Estimates, from a fitted model

Columns: ML-estimated E_g [electron volts]; ML-estimated Debye temperature [K]; ML-estimated thermal conductivity λ [W/(m K)]; ML-estimated enthalpy of formation [eV atom⁻¹]
Sb2S2.88Se0.12 (Pnma): 1.64 210 1.03 -0.28
Dy₂Ba₃As₄S₁₆: 2.49 230 0.93 -1.2
K₂In₃Tl₀.₀₂Cu₀.₉₈Se₆: 1.64 180 0.81 -0.9
Rb0.24Cs2.76Tb2Br9: 4.92 130 0.427 -2.2
FeSeO₄: 2.39 370 3.57 -1.2
CrTl₂Se₂O₁₀: 2.68 240 1.70 -1.1
VGeTe₃: 0.29 190 1.47 -0.34
Fe₂Cs₃Se₄: 1.21 140 1.11 -1.0
Ba₀.₈₅Ca₀.₁₅H₂: 3.43 270 2.24 -0.62
Hg₅Ga₄MgTe₁₂: 0.94 160 0.68 -0.36
Lu₄Li₃Nd₃Se₆S₆: 2.07 250 1.31 -2.1
Na13.16K0.84Ca2O9: 3.84 480 3.05 -1.7
Li₄PbS₂.₉₄Te₀.₀₆: 2.25 290 1.60 -1.2
MgCl₂O₆: 7.81 310 2.50 -0.68
GaSb0.9As0.1: 0.65 280 12.1 -0.23
Ta₃RbC₂O₁₂: 4.08 370 2.57 -2.5
Nd2ZnGeO6: 4.63 450 3.40 -2.9
EuGa₁.₉₂In₀.₀₈Se₄: 2.20 210 1.27 -1.2
SnLi₂Na₂S₄: 2.91 280 1.59 -1.2
Ba₁₁C₂N₉.₅Al₀.₅: 1.44 190 1.20 -0.8
Ag₃SBr₀.₆₈I₀.₃₂: 1.03 140 0.242 -0.23
GaP0.87Sb0.13: 1.87 400 18.8 -0.46
Cs₂GeBr₆ (Fm3̄m, No. 225): 2.41 120 0.54 -1.4
AgAlBa₄Se₆: 2.65 200 0.65 -1.8